Surrogate-model predictions

At the ML-r2SCAN+rVV10 level, K(110)/Y-terminated YB2(0001) (aluminium diboride type) (remark: this method has passed no lab check, and failed one on pairs that react) shows an interfacial work of separation of 0.58 J/m^2.
At the ML-r2SCAN+rVV10 level, P42/nmc HfO2(001) on R-3m NaHF2(01-12) shows an interfacial work of separation of 0.72 J/m^2.